ML-r²SCAN+rVV10 predicts that monolayer HfSe2 in contact with Co (0001) has an unrelaxed work of adhesion of 1.03 J/m^2.
ML-r²SCAN+rVV10 predicts that monolayer α-In2Se3 (tetrahedral In down) in contact with graphite has an unrelaxed work of adhesion of 0.27 J/m^2.
ML-r²SCAN+rVV10 gives monolayer PtTe2 in contact with As (0001) an unrelaxed work of adhesion of 0.30 J/m^2.
ML-r²SCAN+rVV10 predicts that monolayer antimonene in contact with MoSi2 (110) has an unrelaxed work of adhesion of 1.38 J/m^2.
ML-r²SCAN+rVV10 gives monolayer MoSe2 on TiN(100) an unrelaxed work of adhesion of 0.73 J/m^2.
ML-r²SCAN+rVV10 gives monolayer HfS2 in contact with PtTe2 an unrelaxed work of adhesion of 0.27 J/m^2.
ML-r²SCAN+rVV10 predicts that monolayer PtTe2 on Pd(110) has an unrelaxed work of adhesion of 2.11 J/m^2.
ML-r²SCAN+rVV10 predicts that monolayer Bi2Se3 in contact with AuIn2 (111) has an unrelaxed work of adhesion of 0.50 J/m^2.
ML-r²SCAN+rVV10 predicts that monolayer WSi2N4 in contact with PdBi2 has an unrelaxed work of adhesion of 0.31 J/m^2.
ML-r²SCAN+rVV10 gives monolayer PtSe2 on As(0001) an unrelaxed work of adhesion of 0.29 J/m^2.
ML-r²SCAN+rVV10 predicts that monolayer PtS2 in contact with TaN (110) has an unrelaxed work of adhesion of 4.00 J/m^2.
ML-r²SCAN+rVV10 gives monolayer α-In2Se3 (tetrahedral In down) in contact with PtTe an unrelaxed work of adhesion of 0.30 J/m^2.
ML-r²SCAN+rVV10 gives monolayer TiS3 in contact with graphite an unrelaxed work of adhesion of 0.33 J/m^2.
ML-r²SCAN+rVV10 gives monolayer WSSe (S side down) in contact with Ti2CCl2 an unrelaxed work of adhesion of 0.29 J/m^2.
ML-r²SCAN+rVV10 gives monolayer PtSe2 in contact with RhTe2 an unrelaxed work of adhesion of 0.38 J/m^2.
ML-r²SCAN+rVV10 predicts that monolayer HfSe2 in contact with Zr (0001) has an unrelaxed work of adhesion of 2.17 J/m^2.